Surrogate-model predictions

{"compound": "monoclinic HfO2", "space_group": "P21/c", "system": "Ti substituting for Hf paired with a W_Hf substitution", "method": "estimated HSE06", "remark": "shallow levels aren't counted", "E(0/-1) − E_VBM [eV]": 3.81}
{"compound": "α-Al2O3", "space_group": "R-3c", "system": "Ge on Al's site next to interstitial Li", "method": "ML-HSE06", "binding energy (positive if they attract) (between neutral defects) [eV]": 3.67}
{"compound": "3C-SiC", "system": "nearest-neighbor pair of tin at a silicon site and antimony on the silicon site", "method": "estimated HSE06", "energy gain upon Sb_Si(+1) + Sn_Si(0) → Sb_Si–Sn_Si(+1) [eV]": -0.14}